Estimated by a model fitted to DFT

Calculations on the Ni_Y-V_Y pair with charge -4 in Y2O3 in Ia-3 (bixbyite) with ML-predicted HSE06 yield a long-range migration barrier of 2.27 eV.